# ML estimates for possibly hypothetical materials

Task: estimate the ML-r²SCAN result for Ca2 Sb3 Ta1 (No. 64) (remark: without LO-TO splitting).
Answer: highest Γ-point phonon frequency 235 cm-1

Task: estimate the ML-r²SCANh result for Ba1 Se1 Sn3 Te3 (No. 146) (remark: without LO-TO splitting).
Answer: highest Γ-point phonon frequency 158 cm-1

Q: What does ML-r²SCAN+rVV10 give for Ba2 Cl1 Rb1 S4 Sn1 (No. 140) (remark: without LO-TO splitting)?
A: The highest Γ-point phonon frequency is 381 cm-1.

Task: estimate the ML-r²SCAN result for Ta5Co3 (I4/mcm) (remark: without LO-TO splitting).
Answer: highest Γ-point phonon frequency 304 cm-1

Task: estimate the ML-r²SCAN+U result for SrMn4RhF22 (P42/mnm) (remark: without LO-TO splitting).
Answer: highest Γ-point phonon frequency 741 cm-1

Q: What does ML-r²SCAN+U give for RbFe3(SeO3)2F6 (P-3m1) (remark: without LO-TO splitting)?
A: The highest Γ-point phonon frequency is 858 cm-1.

Q: What does ML-PBE0 give for Ac1 Nb1 O6 Ti1 (No. 33) (remark: without LO-TO splitting)?
A: The highest Γ-point phonon frequency is 867 cm-1.

Q: What does ML-r²SCAN give for Cu1 K1 Se1 (No. 194) (remark: without LO-TO splitting)?
A: The highest Γ-point phonon frequency is 197 cm-1.

Q: What does ML-r²SCAN give for Li2 S4 Si1 Sn1 (No. 121) (remark: without LO-TO splitting)?
A: The highest Γ-point phonon frequency is 506 cm-1.

Task: estimate the ML-r²SCAN result for Na3Bi2PuS6 (C2/m) (remark: without LO-TO splitting).
Answer: highest Γ-point phonon frequency 266 cm-1

Task: estimate the ML-r²SCAN+rVV10 result for Ba2 Mo3 Sc1 Se14 Tm1 (No. 2) (remark: without LO-TO splitting).
Answer: highest Γ-point phonon frequency 343 cm-1

Task: estimate the ML-r²SCAN result for Cu1 F8 O4 Ta1 V2 (No. 2) (remark: without LO-TO splitting).
Answer: highest Γ-point phonon frequency 986 cm-1

Task: estimate the ML-r²SCAN result for Dy(HCO2)3 (R3m) (remark: without LO-TO splitting).
Answer: highest Γ-point phonon frequency 3086 cm-1

Task: estimate the ML-r²SCAN result for Ge1 O3 Ru1 (No. 158) (remark: without LO-TO splitting).
Answer: highest Γ-point phonon frequency 719 cm-1

Q: What does ML-r²SCAN give for Cr1 In1 Mn1 S4 (No. 74) (remark: without LO-TO splitting)?
A: The highest Γ-point phonon frequency is 359 cm-1.

Q: What does ML-r²SCAN give for C20 Sr3 (No. 146) (remark: without LO-TO splitting)?
A: The highest Γ-point phonon frequency is 1647 cm-1.